Read every value below as a machine-learned estimate of what the stated method would give, not as a calculation or measurement. Some random noise has been added.

Result for an overlayer of Mg(0001) on rock salt-type LiF(110) with 3.8 atoms/nm² of Cl at the buried interface (remark: this method failed a lab check: a work of adhesion's change between two substrates), ML-predicted r2SCAN+rVV10 level, film-substrate work of separation (including relaxation, with the impurity remaining on the surface where it is more stable): 0.4 J/m².
We report the ML-predicted r2SCAN minimum segregation energy (interface minus semiconductor interior, at the most favourable site) for a single Sn atom replacing Si at the boundary between Si(110) and a film of Mo3Ge (A15) (remark: an idealized interface) as -0.6 eV.
With ML-predicted r2SCAN, the interfacial work of separation for the Sb(0001)/tugarinovite-type MoO2(010) junction incorporating S at 14.0 atoms per nm² (remark: not checked against measurements) is about 0.1 J/m2.
The ML-predicted r2SCAN prediction for the work of adhesion (energy per area to part the interface into relaxed surfaces, leaving the impurity where the energy is lower) of the Zn(0001)/W-ended tungsten carbide-type WC(0001) interface with H at a dose of 2.0e14 cm^-2 (remark: not checked against measurements) is 2.6 J/m².
With ML-predicted r2SCAN+rVV10, the relaxed work of separation for an interface holding 7.7e14 atoms/cm² of N between In(101) and corundum-type Al2O3(0001) (remark: this method failed a lab check: a work of adhesion's change between two substrates) is about 1.8 J/m².
The ML-predicted r2SCAN prediction for the relaxed adhesion energy (work per area to split the interface, minimized over which surface keeps the impurity) of TiN(001) deposited over 0.17 ML of F on HfO2(111) (baddeleyite structure) (remark: not checked against measurements) is 1.04 J/m².
Modelling N at an interstitial site adjacent to interstitial Zn in HfZrO4 (remark: all defects neutral) with ML-predicted HSE06, one finds that the pair binding energy is 4.32 eV.
According to ML-predicted r2SCAN, the interfacial work of separation (both surfaces relaxed, impurity retained by the one that binds it more strongly) for a layer of Cu(111) on a substrate of CrB-type VB(101) with 8.9 C atoms per square nanometre sandwiched between them (remark: not checked against measurements) equals 2.2 J/m².
In this work, the impurity-modified work of separation for a layer of Au(111) on a substrate of Pd-ended PdCoO2(0001) (delafossite structure) with 2.1 atoms of S per square nanometre sandwiched between them (remark: this method has passed no lab check, and failed one on pairs that react) at the ML-predicted r2SCAN+rVV10 level is 2.17 J/m².
With the ML-predicted HSE06 functional, the association energy (energy released on pairing, with all species neutral) for wurtzite AlN containing the Zn_Al substitutional defect and Ag at a site normally held by Al as nearest neighbours works out to about 0.8 eV.
Q: What is the ML-predicted HSE06 binding energy (energy released when two neutral defects form a neutral pair) for a pair of adjacent defects in SiGe, ordered as zinc blende (the real alloy is random) comprising the Co-on-Si substitution and Ga at a site normally held by Si? A: about 0.5 eV.
ML-predicted HSE06 puts the neutral binding energy (referenced to the two isolated neutral defects, positive if pairing is favoured) for a single P atom replacing C with the C_i defect as its nearest neighbour in 4H-SiC at 1.67 eV.
